Learned estimates of DFT results for possibly hypothetical materials (not calculations):

Task: estimate the ML-r²SCAN result for the (11-21) surface of WZnP [P-62m].
Answer: meta-GGA (r2SCAN) adsorption energy for *N -1.42 eV

Q: What does ML-r2SCAN+rVV10 with HSE06 band edges give for a hexagonal Co (10-10)/tetragonal ZnSnAs2 (100) stack (remark: this method failed a lab check)?
A: The barrier height Φ_Bn is 0.38 eV.

Task: estimate the ML-r²SCAN result for a single aluminum impurity atom in rhenium [P6_3/mmc, #194].
Answer: solution energy referenced to the solute's elemental chemical potential -0.18 eV

Q: What does ML-r2SCAN+rVV10 with HSE06 band edges give for Re(0001) on KCl(001) (rock salt structure)?
A: The barrier height Φ_Bn is 2.78 eV.

Q: What does ML-r2SCAN+rVV10 with HSE06 band edges give for P-6m2 NbN(10-11) on Cmc21 Ge2ON2(110) (remark: this method failed a lab check)?
A: The barrier height Φ_Bn is 1.02 eV.

Q: What does ML-r2SCANh give for MgO8Sb2Ti [Cmm2, #35]?
A: The low-frequency dielectric constant is 17.1.

Task: estimate the ML-r2SCAN+rVV10 with HSE06 band edges result for monoclinic BiVO4 (010) on top of trigonal SiO2 (10-11), coincidence cell 2.
Answer: valence band offset E_v(film) − E_v(substrate) 1.33 eV

Task: estimate the ML-r²SCAN result for Mg3Sc [Cmcm, #63].
Answer: G-modulus 25.5 GPa

Task: estimate the ML-r2SCAN+rVV10 result for ErKS2 [C2, #5] (at 300 K).
Answer: lattice thermal conductivity κ_l in the absence of isotopic disorder 4.2 W m-1 K-1

Q: What does ML-r2SCAN+U+rVV10 give for HgI6RbV [C2, #5]?
A: The heat of formation is -0.74 eV/atom.

Task: estimate the ML-r2SCAN+rVV10 result for I2La2Tl [P-3m1, #164].
Answer: bulk modulus B 22.8 GPa

Q: What does ML-r2SCAN+rVV10 with HSE06 band edges give for GaSe monolayer in contact with Pt3Sn (111) (remark: this method failed a lab check)?
A: The barrier height Φ_Bn is 1.11 eV.